Surrogate-model predictions

I substituting for Se and F at a site normally held by Se side by side in bulk 2H-WSe2 was studied in ML-estimated HSE06 (remark: shallow levels aren't counted), where its transition level above valence band (+1/0) equals 0.85 eV.

The Ba_Hf-V_Hf complex in monoclinic HfO2 (P21/c) was studied in ML-predicted HSE06, where its binding energy with pair and constituents neutral equals 2.66 eV.